compound, space group, system, method, result
LuScTe2Se2, C2/c, at 300 K, ML-DFT-r2SCAN, monoisotopic lattice thermal conductivity 1.19 W/mK
Li3NiFeSc3O8, No. 5, absolute temperature 300 K, ML-r2SCAN+U, monoisotopic lattice thermal conductivity 4.9 W/mK
CuPaO4, Imma, at 300 K, ML-r2SCAN+rVV10, monoisotopic lattice thermal conductivity 8.4 W/mK
potassium vanadium oxide KV3O8, No. 2, -, ML-r2SCAN+rVV10, "average lattice thermal conductivity κL at 300 K without isotope scattering (Boltzmann transport equation, r2SCAN) 1.95 W/mK"
CdZnBe2S4, I-42m, temperature: 300, ML-DFT-r2SCAN, "average lattice thermal conductivity κL at 300 K without isotope scattering (Boltzmann transport equation, r2SCAN) 13.8 W/mK"
ordered Zn0.25Cd0.75Ga2Te2Se2, No. 2, absolute temperature 300 K, ML-r2SCAN+rVV10, monoisotopic lattice thermal conductivity 2.46 W/mK
ScAlSe3, Ama2, at 300 K, ML-r2SCAN+rVV10, monoisotopic lattice thermal conductivity 5.2 W/mK
PdTeBrCl, No. 2, -, ML-r2SCAN+rVV10, "average lattice thermal conductivity κL at 300 K without isotope scattering (Boltzmann transport equation, r2SCAN) 2.10 W/mK"